{"formula": "orthorhombic BaZnOS(010) deposited on monoclinic ZnSiO3(110), coincidence cell 2", "xc": "ML-r2SCAN+rVV10", "shortest distance across the interface [Å]": 2.24}